AlN(0001)/Cr₃Ga interface / ML-r2SCAN with HSE06 band edges (remark: this method failed a lab check) / electron barrier: 2.31 eV
InAs(001)/WRh₃ interface / ML-r2SCAN with HSE06 band edges (remark: this method failed a lab check) / electron barrier: -0.26 eV
AlN(101̄0)/Ba interface / ML-r2SCAN with HSE06 band edges (remark: this method failed a lab check) / electron barrier: 2.51 eV
ZrNi2Ga on BAs(001) / ML-r2SCAN with HSE06 band edges (remark: this method failed a lab check) / electron barrier: 1.27 eV
GaN(101̄0)/Tb interface / ML-r2SCAN with HSE06 band edges (remark: this method failed a lab check; 4f levels left out) / electron barrier: 0.71 eV
V3Pd on GaSb(110) / ML-r2SCAN with HSE06 band edges (remark: this method failed a lab check) / electron barrier: 0.32 eV
BaGe on AlGaAs2(001) / ML-r2SCAN with HSE06 band edges (remark: this method failed a lab check) / electron barrier: 0.79 eV
Si(001)/TiCu interface / ML-r2SCAN with HSE06 band edges (remark: this method failed a lab check) / electron barrier: 0.30 eV